Predictions of a model fitted to DFT for possibly hypothetical materials (not calculations)

ML-r2SCAN predicts that tantalum strontium oxide glass (Sr/(Ta+Sr) = 0.1) (remark: a learned potential made the glass) has a DC dielectric constant of 18.6.

ML-r2SCAN gives tin indium tungsten oxide glass (In/(Sn+In+W) = 0.38, W/(Sn+In+W) = 0.13) (remark: a learned potential made the glass) a DC dielectric constant of 15.5.

ML-r2SCAN gives amorphous Zr62Hf27Nb11 oxide (remark: a learned potential made the glass) a DC dielectric constant of 22.8.

ML-r2SCAN gives SiSrON glass (27.8 at.% Si, 10.3 at.% Sr, 53.8 at.% O and 8 at.% N) (remark: a learned potential made the glass) a DC dielectric constant of 7.36.

ML-r2SCAN predicts that W–Ge–As glass (9 at.% W, 33 at.% Ge and 58 at.% As) (remark: a learned potential made the glass) has a DC dielectric constant of 19.2.

ML-r2SCAN gives In–Ag–Se glass (39 at.% In, 17 at.% Ag and 44 at.% Se) (remark: a learned potential made the glass) a DC dielectric constant of 22.1.

ML-r2SCAN predicts that amorphous La70Hf30 oxynitride with 79% N (remark: a learned potential made the glass) has a DC dielectric constant of 26.9.

ML-r2SCAN predicts that amorphous Al46Hf42Sc12 oxide (remark: a learned potential made the glass) has a DC dielectric constant of 14.5.

ML-r2SCAN predicts that lanthanum calcium oxide glass (Ca/(La+Ca) = 0.15) (remark: a learned potential made the glass) has a DC dielectric constant of 24.6.

ML-r2SCAN predicts that amorphous In47Sn24Ga15W14 oxide (remark: a learned potential made the glass) has a DC dielectric constant of 15.3.

ML-r2SCAN gives Nb–Si–H glass (35 at.% Nb, 35 at.% Si and 30 at.% H, 2.027 g/cm3) (remark: a learned potential made the glass) a DC dielectric constant of 15.9.

ML-r2SCAN gives Sn-Si-O glass (cation ratio Sn:Si = 81:19) (remark: a learned potential made the glass) a DC dielectric constant of 12.6.

ML-r2SCAN predicts that germanium boron silicon oxide glass (B/(Ge+B+Si) = 0.37, Si/(Ge+B+Si) = 0.11) (remark: a learned potential made the glass) has a DC dielectric constant of 4.67.

ML-r2SCAN gives Si-Hf-Ge-O glass (cation ratio Si:Hf:Ge = 91:7:2) (remark: a learned potential made the glass) a DC dielectric constant of 4.27.

ML-r2SCAN gives HfMgSiON glass (26.1 at.% Hf, 9.5 at.% Mg, 5.8 at.% Si, 29.3 at.% O and 29.3 at.% N) (remark: a learned potential made the glass) a DC dielectric constant of 19.4.

ML-r2SCAN gives hafnium lanthanum niobium titanium oxide glass (La/(Hf+La+Nb+Ti) = 0.27, Nb/(Hf+La+Nb+Ti) = 0.25, Ti/(Hf+La+Nb+Ti) = 0.17) (remark: a learned potential made the glass) a DC dielectric constant of 22.6.

ML-r2SCAN gives amorphous Cu47Al28Hf25 oxide (remark: a learned potential made the glass) a DC dielectric constant of 13.9.

ML-r2SCAN gives amorphous Ga83Ge17 oxide (remark: a learned potential made the glass) a DC dielectric constant of 10.7.

ML-r2SCAN gives germanium tantalum aluminum oxide glass (Ta/(Ge+Ta+Al) = 0.33, Al/(Ge+Ta+Al) = 0.07) (remark: a learned potential made the glass) a DC dielectric constant of 9.3.

ML-r2SCAN gives lanthanum silicon niobium oxide glass (Si/(La+Si+Nb) = 0.37, Nb/(La+Si+Nb) = 0.2) (remark: a learned potential made the glass) a DC dielectric constant of 15.7.

ML-r2SCAN predicts that aluminum indium tungsten oxide glass (In/(Al+In+W) = 0.26, W/(Al+In+W) = 0.13) (remark: a learned potential made the glass) has a DC dielectric constant of 11.1.

ML-r2SCAN predicts that amorphous Si36W27Te37 (remark: a learned potential made the glass) has a DC dielectric constant of 15.9.

ML-r2SCAN predicts that tantalum aluminum hafnium oxide glass (Al/(Ta+Al+Hf) = 0.32, Hf/(Ta+Al+Hf) = 0.07) (remark: a learned potential made the glass) has a DC dielectric constant of 14.2.

ML-r2SCAN predicts that amorphous Te56Si44 oxide (remark: a learned potential made the glass) has a DC dielectric constant of 11.5.

ML-r2SCAN predicts that amorphous Pb60Bi40 oxide (remark: a learned potential made the glass) has a DC dielectric constant of 20.6.

ML-r2SCAN gives amorphous Si75S25 oxide (remark: a learned potential made the glass) a DC dielectric constant of 4.11.

ML-r2SCAN predicts that amorphous La43Al36Y21 oxide (remark: a learned potential made the glass) has a DC dielectric constant of 18.2.

ML-r2SCAN gives amorphous Si46Al43Zr11 oxide (remark: a learned potential made the glass) a DC dielectric constant of 6.74.

ML-r2SCAN gives amorphous Si30Al29P23Zr18 oxide (remark: a learned potential made the glass) a DC dielectric constant of 6.55.

ML-r2SCAN predicts that amorphous Te35Hf28Zr23Si14 oxide (remark: a learned potential made the glass) has a DC dielectric constant of 15.3.

ML-r2SCAN gives tin gallium zinc oxide glass (Ga/(Sn+Ga+Zn) = 0.31, Zn/(Sn+Ga+Zn) = 0.2) (remark: a learned potential made the glass) a DC dielectric constant of 13.8.

ML-r2SCAN predicts that silicon sodium oxide glass (Na/(Si+Na) = 0.13) (remark: a learned potential made the glass) has a DC dielectric constant of 4.52.